Machine-learning estimates, not calculations

At the ML-r2SCAN+rVV10 level, B20 PdGa (111)/hexagonal zinc (0001) shows a work of separation W$_{sep}$ of 2.39 J/m².
At the ML-r2SCAN+rVV10 level, I4/mcm Zr2Ni(110) on Im-3m W(100) shows a work of separation W$_{sep}$ of 5.32 J/m².
At the ML-r2SCAN+rVV10 level, rutile ruthenium dioxide (100)/orthorhombic platinum silicide (100) shows a work of separation W$_{sep}$ of 2.34 J/m².
At the ML-r2SCAN+rVV10 level, tetragonal niobium tetratelluride (111)/cubic lithium antimonide (111) (remark: this method failed a lab check: work of separation) shows a work of separation W$_{sep}$ of 0.85 J/m².
At the ML-r2SCAN+rVV10 level, cubic Cu$_3$Au (110)/ferroelectric orthorhombic hafnium oxide (210) (remark: this method failed a lab check: work of separation) shows a work of separation W$_{sep}$ of 1.35 J/m².
According to ML-r2SCAN+rVV10, Pnma IrGe(001) on Cm InGa3N4(010) [wurtzite (11-20)] (remark: this method failed a lab check: work of separation) has a work of separation W$_{sep}$ of 2.42 J/m².
According to ML-r2SCAN+rVV10, β-Lu$_2$Si$_2$O$_7$ (010)/tetragonal silver indium sulfide (110) has a work of separation W$_{sep}$ of 0.95 J/m².
At the ML-r2SCAN+rVV10 level, tantalum nitride (11-20) (P-6m2)/monoclinic niobium diarsenide (10-1) shows a work of separation W$_{sep}$ of 2.14 J/m².
According to ML-r2SCAN+rVV10, tetragonal zirconium monosulfide (001)/tetragonal platinum(II) sulfide (101) (remark: this method failed a lab check: work of separation) has a work of separation W$_{sep}$ of 1.84 J/m².
According to ML-r2SCAN+rVV10, cubic LaCd (111)/monoclinic tantalum ditelluride (20-1) has a work of separation W$_{sep}$ of 1.52 J/m².
According to ML-r2SCAN+rVV10, R-3 CrI3(0001) on P63/mmc Al5C3N(0001) has a work of separation W$_{sep}$ of 0.43 J/m².
According to ML-r2SCAN+rVV10, P4/mmm MnIr(112) on Fm-3m Au(100) has a work of separation W$_{sep}$ of 3.23 J/m².
At the ML-r2SCAN+rVV10 level, cubic Co$_2$MnSi (111)/cubic trivanadium silicide (100) shows a work of separation W$_{sep}$ of 4.9 J/m².
According to ML-r2SCAN+rVV10, tetragonal Ti$_4$O$_5$ (100)/C15 PrMg$_2$ (100) has a work of separation W$_{sep}$ of 2.32 J/m².
According to ML-r2SCAN+rVV10, rutile ruthenium dioxide (110)/fcc aluminum (110) has a work of separation W$_{sep}$ of 3.39 J/m².
According to ML-r2SCAN+rVV10, C2/c Cu6Sn5(100) on P4/mmm TiAl(001) has a work of separation W$_{sep}$ of 3.47 J/m².
According to ML-r2SCAN+rVV10, trirutile magnesium antimonate (101)/half-Heusler lithium zinc nitride (110) has a work of separation W$_{sep}$ of 1.74 J/m².
At the ML-r2SCAN+rVV10 level, rhombohedral RbNdO$_2$ (0001)/orthorhombic calcium sulfate (001) shows a work of separation W$_{sep}$ of 0.35 J/m².
According to ML-r2SCAN+rVV10, monoclinic Ir$_4$Si$_5$ (001)/cubic Co$_2$MnSi (110) has a work of separation W$_{sep}$ of 3.25 J/m².
According to ML-r2SCAN+rVV10, rhombohedral PtTe (0001)/marcasite-type copper diselenide (001) has a work of separation W$_{sep}$ of 0.45 J/m².
According to ML-r2SCAN+rVV10, Nb(110) on TaC(110) (rock salt structure) (remark: this method has passed no lab check, and failed one on pairs that react) has a work of separation W$_{sep}$ of 5.27 J/m².